Estimated by a model fitted to DFT

| Compound | Symmetry | System | Method | Migration barrier [eV] |
|---|---|---|---|---|
| θ-aluminum(III) oxide | C2/m | V_{Al}-mediated Ba_{Al} diffusion, net charge -4 | surrogate DFT-r2SCAN | 2.85 |
| zinc-blende ZnTe | F4̄3m | V_{Te}-mediated S_{Te} diffusion, doubly positive | ML-estimated DFT-r2SCAN | 1.47 |
| 3C-carborundum | F4̄3m | In interstitial migration, singly positive | surrogate DFT-r2SCAN | 2.33 |
| rutile titanium(IV) oxide | P4₂/mnm | V_{Ti}-mediated Fe_{Ti} diffusion, net charge -5 | surrogate DFT-HSE06 | 1.66 |
| monoclinic zirconium(IV) oxide | P2₁/c | Cu interstitial migration, net charge 0 | estimated DFT-HSE06 | 1.79 |